ML estimates for possibly hypothetical materials:

ML-DFT-HSE06 run on CaSc2TiO6 (R3), interstitial H (remark: further charges may be stable) finished: (+/0) charge transition level above the VBM = 4.09 eV
ML-DD-RSH-CAM run on SnS2 (P2_1/c), Sn_S defect (remark: further charges may be stable) finished: (+/0) charge transition level above the VBM = 1.97 eV